ML-r²SCAN with HSE06 band edges predicts that H on S's site in CuAlS2 (space group I-42d) (in the growth that favours it most) (remark: further charges may be stable) has a formation energy with Fermi level at valence band top (charge 0) of 2.2 eV.
ML-r²SCAN+rVV10 gives K9Hg5TlTe5 (space group P1, No. 1) a density of 5.0 g/cm³.
ML-DFT-r2SCAN predicts that Fe64AuGe63 (space group Pm-3m, No. 221) has a largest atomic moment of 2.6 μB.
ML-r²SCAN with HSE06 band edges predicts that a TaC contact to AlSb(001) (remark: this method failed a lab check) has a hole barrier of 0.7 eV.
ML-r²SCAN+U and HSE06 predicts that perovskite holmium orthocobaltite has a total infrared intensity of 3526 km/mol.
ML-DFT-r2SCAN predicts that Ba2Sr3Ge10Pt23 (space group Imm2, No. 44) has a volume of 18 Å³ per atom.
ML-r²SCAN + spin-orbit coupling gives Ca2LaNaF8 (space group I4/mmm, No. 139) a r2SCAN gap with the coupling of 7.3 eV.
ML-HSE06 + spin-orbit coupling gives In0.5Al0.1875Ga0.3125As/In0.3125Ga0.6875As0.8125Sb0.1875 on GaAs(001) an estimated first layer's gap of 1.0 eV.